Read every value below as a machine-learned estimate of what the stated method would give, not as a calculation or measurement. Some random noise has been added.

The surrogate HSE06 value of the binding energy for the Br-on-Si substitution and Au substituting for Si on neighbouring sites in silicon (remark: all defects neutral) is 2.39 eV.
Here the interface segregation energy (referenced to the dopant inside the semiconductor, negative if the best interface site attracts it) for P substituting for Si in the interfacial region of ScRu/Si(111) (remark: an idealized interface) is given by surrogate r2SCAN as -1.0 eV.
Surrogate HSE06 predicts the binding energy of the added interstitial for the Ag interstitial bound to the Bi3V complex in germanium (remark: all defects neutral) to be about 1.67 eV.
The table lists the surrogate HSE06 pair binding strength (energy by which the neutral pair lies below its separate neutral constituents) for a pair of adjacent defects in bulk hexagonal BN comprising Sb occupying one B site and Li occupying one B site as about 4.9 eV.
The surrogate HSE06 data give the defect binding energy (pair and separate parts all uncharged, positive means bound) for substitutional Au on the Si site and the O-on-Si substitution in adjacent positions in the Si lattice as about 1.6 eV.
In the case of Mo at an interstitial site captured by the O vacancy in CeO2 (Fm-3m), the binding energy (separated minus paired, all defects neutral) from surrogate HSE06 is about 0.87 eV.
Applied to a complex of Cr at a site normally held by W and Hf at an interstitial site at nearest-neighbour separation in bulk 2H-WSe2, surrogate HSE06 gives the binding energy (neutral pair relative to its separate neutral parts, positive if bound) as 1.28 eV.
